Surrogate-model predictions

{"formula": "ZnO (zinc monoxide)", "case": "La incorporated on the Zn sublattice adjacent to a vanadium interstitial", "xc": "ML-HSE06", "remark": "shallow levels aren't counted", "transition level above valence band (+3/+2) [eV]": 1.41}
{"formula": "monoclinic ZrO2", "sg": "P21/c", "case": "Sc on Zr's site next to interstitial O", "xc": "ML-estimated HSE06", "binding energy (positive if they attract) (Sc_Zr(-1) + O_i(+2) → Sc_Zr–O_i(+1)) [eV]": 0.83}
{"formula": "α-Al2O3", "sg": "R-3c", "case": "Nb on Al's site next to Te on O's site", "xc": "estimated HSE06", "remark": "shallow levels aren't counted", "transition level above valence band (-1/-2) [eV]": 7.57}
{"formula": "cubic diamond (carbon)", "case": "substitutional Ge adjacent to substitutional Pd", "xc": "ML-estimated HSE06", "binding energy (positive if they attract) (Fermi level at the valence band's top) [eV]": 0.44}